Estimated by a model fitted to DFT

## aluminum nitride, defect pair of an O-on-N substitution and Cl at an interstitial site
surrogate HSE06 results
complex binding energy for O_N• + Clᵢ× → (O_N-Clᵢ)• (> 0 is attractive): 0.6 eV

## m-hafnia, defect pair of a Zr-on-Hf substitution and H at an interstitial site
ML-estimated HSE06 results
complex binding energy for Zr_Hf× + Hᵢ′ → (Zr_Hf-Hᵢ)′ (> 0 is attractive): 0.11 eV

## gallium nitride, defect pair of a Re-on-Ga substitution and an Y-on-Ga substitution
estimated HSE06 results
complex binding energy for neutral defects (> 0 is attractive): 0.24 eV

## h-boron nitride, defect pair of a C-on-N substitution and a Mg-on-B substitution
ML-HSE06 results
complex binding energy for C_N× + Mg_B′ → (C_N-Mg_B)′ (> 0 is attractive): 0.2 eV

## diamond (carbon), defect pair of Nb on a lattice site and Cu at an interstitial site
ML-HSE06 results
complex binding energy for neutral defects (> 0 is attractive): 2.44 eV

## wurtzite ZnO (P63mc), Cu on Zn's site next to interstitial Be
ML-HSE06 results
complex binding energy for Cu_Zn× + Beᵢ•• → (Cu_Zn-Beᵢ)•• (> 0 is attractive): 0.38 eV

## diamond cubic Si (Fd-3m), interstitial Be next to interstitial Cr
ML-estimated HSE06 results
complex binding energy for Fermi level in the middle of the gap (> 0 is attractive): 0.85 eV

## monoclinic ZrO2 (P21/c), Fe on Zr's site next to Mg on Zr's site
ML-HSE06 results
complex binding energy for Fe_Zr′ + Mg_Zr× → (Fe_Zr-Mg_Zr)′ (> 0 is attractive): 0.67 eV